Estimated by a model fitted to DFT

estimated HSE06 gives a single La atom replacing Hf adjacent to Ag substituting for Hf in monoclinic HfO2 a binding energy of the pair in charge state -1 of 0.96 eV.